Rough figures, taken from calculations and perturbed at random.

Turning to SnS on PtTeS (remark: unreliable, as it has next to no gap; this method failed a lab check: barrier for holes), the approximate r²SCAN+rVV10 with HSE06 band edges hole barrier from the lower sheet into the upper amounts to -0.86 eV.
Entry for a largely disordered W₃La/amorphous HfO₂ stack (remark: a learned potential made the glass): approximate r²SCAN unrelaxed work of separation = 3.3 J/m².
This section concerns KErTe₂ (0001) (R-3m) with a TaN (10-11) (P-6m2) overlayer (remark: this method failed a lab check: a barrier's change between two metals on one substrate; 4f levels left out), whose electron barrier in approximate r²SCAN+rVV10 with HSE06 band edges is about 1.7 eV.
Here the migration barrier (in all three dimensions) for C migration by the interstitial mechanism in Nb (Im-3m, bcc) is given by approximate r²SCAN as 1.01 eV.
In the case of Re solute in Ag at 500 K, the free energy of segregation to grain boundaries from approximate r²SCAN is 0.04 eV.
Estimated conduction offset (film less substrate) for the InSe (0001) (P6₃/mmc)/MnTe (0001) (P6₃/mmc) interface (approximate r²SCAN+rVV10 with HSE06 band edges): -0.2 eV.
The entry for the La₂O₂S (01-11) (P-3m1)/RbDyS₂ (10-11) (R-3m) interface (remark: 4f levels left out) records the approximate r²SCAN+rVV10 with HSE06 band edges valence offset (film less substrate) as -0.1 eV.
[approximate r²SCAN] The upper bound on the migration barrier (in all three dimensions) for Wᵢ diffusion in monoclinic ZrO₂ (P2₁/c, +6 charge state) (remark: r2SCAN's barrier changed by -0.81 eV from the smaller supercell to the larger, so it may not be converged in the cell's size; The r2SCAN search in 96 sites also met a path whose top is at only about 2.0 eV) is about 2.7 eV.
Density functional theory with approximate HSE puts the binding energy (positive if they attract) (Fermi level at mid-gap) for the Oᵢ–Si_Y complex in cubic Y₂O₃ (Ia-3) at 1.30 eV.
Estimated metastable transition level below conduction band (+3/+2) for the Hᵢ–V_O complex in hexagonal La₂O₃ (approximate HSE): about 2.30 eV.
Question: For the Ca_Zr–C_O complex in monoclinic ZrO₂ (remark: the host may rearrange around C_O–Ca_Zr(+2)), what is the metastable transition level below conduction band (+3/+2) in approximate HSE? Answer: 3.1 eV.
Method: approximate r²SCAN+rVV10 with HSE06 band edges; property: valence offset (film less substrate); structure: Pnnm RuP2(010) on F-43m AlP(111)A; value: -0.01 eV.
For substitutional B on Si site 7 (6 Ti and 2 Si neighbors) in the film of the amorphous Ti₀.₅₀Si₀.₅₀/Si contact (sample 8), we find the approximate HSE06 + SOC shift of the electron barrier to be 0.01 eV.
The binding energy (positive if they attract) (between neutral defects) that approximate HSE assigns to the Sc_Hf–Ca_Hf complex in monoclinic HfO₂ (remark: the host may rearrange around Ca_Hf–Sc_Hf(0); the host may rearrange around Ca_Hf(0)) is about 1.0 eV.
We report the approximate HSE transition level below conduction band (0/-1) for a pair made of a vanadium-for-Si substitution and a F-for-C substitution in 4H-SiC (P6₃mc) as 0.8 eV.
Q: What is the approximate r²SCAN vacancy formation energy for Mo-vacancy-assisted migration of Mo-site Ti in Mo? A: about 2.8 eV.
Checked the approximate r²SCAN transition level above valence band (0/-1) for Ti on Si's site next to interstitial H in β-Si3N4 (P63/m) and got about 1.6 eV.
